A fitted model's guesses (not calculations)

With ML-DFT (r2SCAN), we obtain for W5Mo4Cr (space group P4/mmm) a sunlight absorbed by an opaque piece of 36.4 %.
With ML-DFT (r2SCAN), we obtain for Sc7In3N2 (space group Cmmm) a sunlight absorbed by an opaque piece of 51.4 %.
With ML-DFT (r2SCAN), we obtain for Ti3Ni2In2 (space group R-3m) a sunlight absorbed by an opaque piece of 46.3 %.
With ML-DFT (r2SCAN), we obtain for Ti4FeN2 (space group P4_2/mbc) a sunlight absorbed by an opaque piece of 45.7 %.
Calculations on Sc2CoAl4Ga2 (space group P63/mmc) with ML-DFT (r2SCAN) yield a sunlight absorbed by an opaque piece of 43.6 %.
With ML-DFT (r2SCAN), we obtain for TiRuIrPt (space group Cmm2) a sunlight absorbed by an opaque piece of 36.2 %.
With ML-DFT (r2SCAN), we obtain for Ge5Tl4O (space group Immm) a sunlight absorbed by an opaque piece of 40.5 %.
With ML-DFT (r2SCAN), we obtain for TiW5N4 (space group C2/m) a sunlight absorbed by an opaque piece of 40.5 %.